These calculated values have been blurred a little, so none is exact

As substituting for B paired with As substituting for B in zinc-blende BAs was studied in approximate HSE06 (remark: at or just beyond a band edge in HSE06), where its thermodynamic charge transition level (0/-1) from the valence band equals 2.22 eV. Ag on Zn's site next to Li on Zn's site in wurtzite ZnO was studied in approximate HSE06, where its thermodynamic 0/-1 level above the valence band equals 0.61 eV. Within approximate HSE06, Ti on the Hf sublattice paired with the La_Hf substitutional defect at nearest-neighbour distance in hafnon, HfSiO4 is found to have a -1/-2 level relative to the VBM of 4.44 eV. A vacancy on the F site beside La on the Ca site in alpha-CaF2 was studied in approximate HSE06, where its thermodynamic charge transition level (0/-1) from the valence band equals 9.34 eV. Within approximate HSE06, the first-neighbour pair formed by C on the Si sublattice and a single Ti atom replacing Si in β-Si3N4 is found to have a transition level above valence band (0/-1) of 3.35 eV. A nearest-neighbor pair of tungsten substituting for hafnium and a La_Hf substitution in monoclinic HfO2 (space group P21/c) was studied in approximate HSE06, where its position of the -1/-2 level above the VBM equals 5.05 eV. La on Zr's site next to Ta on Hf's site in Hf0.5Zr0.5O2 in hafnia's polar orthorhombic form, with Hf and Zr in alternate (001) planes was studied in approximate HSE06, where its energy of the +1/0 transition above the valence band top equals 0.43 eV. A missing Si atom beside S on the C site in 4H-SiC was studied in approximate HSE06 (remark: S_C–v_Si can rearrange into a lower defect), where its E(0/-1) − E_VBM equals 1.86 eV. Within approximate HSE06, the Ga_Al-N_i complex in wurtzite AlN is found to have a +3/+2 thermodynamic level (from VBM) of 0.29 eV. A complex of a Hf_In substitution and N replacing an O atom in bixbyite In2O3 was studied in approximate HSE06 (remark: Hf_In–N_O(+3) has rearranged away from the named sites), where its transition level above valence band (+3/+2) equals 0.56 eV. A nearest-neighbor pair of an extra, interstitial hydrogen atom and a P_Te substitution in zinc-blende ZnTe was studied in approximate HSE06, where its 0/-2 ionization level above the VBM equals 1.29 eV. O replacing a C atom paired with a P atom occupying a C site in cubic diamond (C) was studied in approximate HSE06, where its ε(+1/0) above the valence band maximum equals 2.51 eV.